Calculated results with some random noise added

We ran approximate HSE06 on Na on Cd's site next to P on Te's site in zinc-blende CdTe in F-43m (remark: the host may rearrange around Na_Cd–P_Te(0); a lower state of Na_Cd–P_Te(0) may be missing) and found that its transition level ε(0/-) measured down from the CBM is 0.93 eV.
We ran approximate HSE06 on B substituting for Si complexed with N substituting for O (B_Si–N_O) in alpha-quartz SiO2 and found that its transition level ε(0/-) measured down from the CBM is 4.15 eV.